Surrogate-model predictions

ML-predicted HSE06 hybrid DFT run on wurtzite aluminium nitride (P6_3mc, hexagonal), C–Mn complex (C_{N}–Mn_{Al}) finished: binding energy (positive if they attract) (between neutral defects) = 1.32 eV
ML-predicted HSE06 hybrid DFT run on diamond cubic elemental silicon (Fd-3m, cubic), Sb–Mn complex (Sb_{Si}–Mn_{i}) finished: binding energy (positive if they attract) (Sb_Si(+1) + Mn_i(0) + e⁻ → Sb_Si–Mn_i(0)) = 0.2 eV